These calculated values have been blurred a little, so none is exact

We ran approximate DFT-HSE06 on the aluminum–aluminum complex (Al<sub>Sn</sub>–Al<sub>Sn</sub>) in rutile tin(IV) oxide and found that its transition level above valence band (+1/0) is 0.07 eV.

When diffusion of lanthanum-site boron via lanthanum vacancies in lanthanum sesquioxide in P-3m1 (hexagonal, q=-3) is calculated with approximate DFT-r2SCAN, the migration barrier (within the (0 0 1) plane) is 1.1 eV.